crystal, space group, method, remark, highest optical phonon frequency at Γ [cm⁻¹]
monoclinic Li₁₂U₂Ta₃O₁₇, C2, ML-DFT (r2SCAN), without LO-TO splitting, 768
rhombohedral Sc₂H₄S, R3̄m, ML-r²SCAN+rVV10, without LO-TO splitting, 1348
La12TaSb3O28, C2/m, ML-DFT (r2SCAN), without LO-TO splitting, 736
cubic ZrZn₂, Fd3̄m, ML-DFT (r2SCAN), without LO-TO splitting, 265
monoclinic Ba₂CoAuO₅, Cm, ML-DFT (r2SCAN), without LO-TO splitting, 684
rhombohedral Bi₂Sn₃S₆, R3̄m, ML-r²SCAN+rVV10, without LO-TO splitting, 252
trigonal ordered Al₂BiTe₁.₂₅Se₁.₇₅As, P3m1, ML-r²SCAN+rVV10, without LO-TO splitting, 431
hexagonal ordered Cs₀.₇₅K₀.₂₅SnP, P6₃mc, ML-DFT (r2SCAN), without LO-TO splitting, 325
monoclinic Pr₂(CN₂)₃, C2/m, ML-r²SCAN+rVV10, without LO-TO splitting, 2108
Sc2Rh2O7, Fd-3m, ML-DFT (r2SCAN), without LO-TO splitting, 709
cubic Sr₂Pt₂O₇, Fd3̄m, ML-PBEsol+U, without LO-TO splitting, 635
cubic Cs₃AgNb₄O₁₂, Im3̄, ML-hybrid DFT (HSE06), without LO-TO splitting, 824